Machine-learning estimates, not calculations

Si, defect pair of a vanadium interstitial and a substitutional As impurity / ML-predicted HSE06 / binding energy (positive if they attract) (between neutral defects): 0.49 eV
AlN, Si–vacancy pair moving on the N sublattice, q=0 / ML-predicted r²SCAN / migration barrier: 5.03 eV
4H-CSi, defect pair of a substitutional Sn impurity at the Si site and a substitutional Ag impurity at the C site (Sn(Si)–Ag(C)) / estimated HSE06 / binding energy (positive if they attract) (Fermi level at mid-gap): 0.37 eV
Mo, O–vacancy pair moving on the Mo sublattice / estimated r²SCAN / migration barrier: 1.28 eV
beta-N4Si3 (P6_3/m), defect pair of a Na interstitial and a substitutional Li impurity at the Si site (Na(i)–Li(Si)) / ML-predicted HSE06 / binding energy (positive if they attract) (Li_Si(-1) + Na_i(+1) → Li_Si–Na_i(0)): 1.56 eV
rutile O2Sn, defect pair of a substitutional Zn impurity at the Sn site and a substitutional Be impurity at the Sn site (Zn(Sn)–Be(Sn)) / ML-HSE06 / binding energy (positive if they attract) (Be_Sn(-2) + Zn_Sn(-2) → Be_Sn–Zn_Sn(-4)): -1.36 eV
h-BN (P6_3/mmc), defect pair of a substitutional In impurity at the B site and a substitutional Ca impurity at the B site (In(B)–Ca(B)) / estimated HSE06 / binding energy (positive if they attract) (Ca_B(+1) + In_B(0) → Ca_B–In_B(+1)): 1.31 eV
OZn, defect pair of a vanadium interstitial and a substitutional Sr impurity at the Zn site / ML-HSE06 / binding energy (positive if they attract) (Fermi level at the conduction band's bottom): 0.16 eV
quartz (O2Si) (P3_221), defect pair of a N interstitial and a substitutional F impurity at the O site (N(i)–F(O)) / estimated HSE06 (remark: shallow levels aren't counted) / transition level above valence band (+1/0): 1.34 eV
rhombohedral FOY (R-3m), migration of the W interstitial, rhombohedral, q=+2 / ML-r²SCAN / migration barrier: 1.63 eV
AsGa, defect pair of a substitutional Y impurity at the Ga site and a substitutional Ca impurity at the Ga site (Y(Ga)–Ca(Ga)) / estimated HSE06 / binding energy (positive if they attract) (Ca_Ga(-1) + Y_Ga(0) → Ca_Ga–Y_Ga(-1)): -0.07 eV
Ag (Fm-3m), Mo migration by the vacancy mechanism, fcc, on Ag's site, paired with a vacancy of Ag / ML-predicted r²SCAN / migration barrier: 0.71 eV
cubic SZn, defect pair of a vanadium interstitial and a substitutional Fe impurity at the Zn site / ML-HSE06 / binding energy (positive if they attract) (between neutral defects): 0.8 eV
diamond (C), defect pair of a Cl interstitial and a substitutional P impurity (Cl(i)–P(C)) / ML-estimated HSE06 / binding energy (positive if they attract) (P_C(+1) + Cl_i(-1) → P_C–Cl_i(0)): 1.62 eV
monoclinic HfO2 (P2_1/c), migration of the Sc interstitial, monoclinic, q=+1 / ML-predicted r²SCAN / migration barrier: 2.48 eV
AlAs, defect pair of a substitutional F impurity at the As site and a substitutional Ag impurity at the Al site (F(As)–Ag(Al)) / estimated HSE06 (remark: shallow levels aren't counted) / transition level above valence band (0/-1): 1.57 eV
monoclinic O2Zr, defect pair of the O self-interstitial and a substitutional Ga impurity at the Zr site (O(i)–Ga(Zr)) / estimated HSE06 (remark: shallow levels aren't counted) / transition level below conduction band (+1/0): 3.82 eV
MgO (Fm-3m), Mn on Mg's site next to a vacancy of O / surrogate HSE06 (remark: shallow levels aren't counted) / transition level above valence band (+3/+2): 1.25 eV
cubic O3Sc2 (Ia-3), migration of the Ca interstitial, bixbyite, q=+2 / ML-HSE06 / migration barrier: 1.8 eV
ZrSiO4 (I41/amd), vanadium migration by the interstitial mechanism, zircon-type, charge +3 / surrogate r²SCAN / migration barrier: 0.64 eV
bixbyite In2O3 (Ia-3), defect pair of a Fe interstitial and a substitutional P impurity at the O site (Fe(i)–P(O)) / surrogate HSE06 / binding energy (positive if they attract) (P_O(+5) + Fe_i(+2) → P_O–Fe_i(+7)): -2.38 eV
monoclinic HfO4Zr (Pc), defect pair of a substitutional In impurity at the Zr site and a substitutional C impurity at the Hf site (In(Zr)–C(Hf)), atomically ordered alloy / ML-estimated HSE06 / binding energy (positive if they attract) (Fermi level at mid-gap): 0.39 eV
rutile O2Ti (P4_2/mnm), defect pair of a N interstitial and a substitutional Se impurity at the O site (N(i)–Se(O)) / surrogate HSE06 (remark: shallow levels aren't counted) / transition level above valence band (+2/+1): 1.46 eV
cubic CTi (Fm-3m), Re–vacancy pair moving on the Ti sublattice, rock-salt / ML-r²SCAN / migration barrier: 4.71 eV
A-La2O3, defect pair of the O vacancy and a substitutional Sn impurity at the La site (V(O)–Sn(La)) / ML-predicted HSE06 (remark: shallow levels aren't counted) / transition level above valence band (0/-1): 4.08 eV
2H-WS2 (P63/mmc), Y on W's site next to a vacancy of W / estimated HSE06 / binding energy (positive if they attract) (Fermi level at mid-gap): 1.21 eV
wurtzite GaN (P63mc), Cd on Ga's site next to interstitial O / ML-estimated HSE06 (remark: shallow levels aren't counted) / transition level above valence band (0/-1): 1.19 eV
orthorhombic N2OSi2 (Cmc2_1), migration of the S interstitial, orthorhombic, q=+1 / ML-estimated r²SCAN / migration barrier: 0.76 eV
hafnon (HfO4Si), defect pair of a F interstitial and a substitutional Ga impurity at the Hf site (F(i)–Ga(Hf)) / surrogate HSE06 / binding energy (positive if they attract) (between neutral defects): 1.55 eV
rhombohedral LaAlO3 (R-3c), Ca on La's site next to Ga on La's site / ML-estimated HSE06 (remark: shallow levels aren't counted) / transition level above valence band (-1/-3): 4.69 eV
monoclinic GaInO4Zn (P2/m), defect pair of a Zn antisite on the Ga site and a substitutional Re impurity at the In site (Zn(Ga)–Re(In)), atomically ordered alloy / estimated HSE06 / binding energy (positive if they attract) (Re_In(+4) + Zn_Ga(-1) → Re_In–Zn_Ga(+3)): 1.17 eV
monoclinic Al2O3 (C2/m), migration of the Co interstitial, θ-phase, q=+2 / ML-r²SCAN / migration barrier: 0.54 eV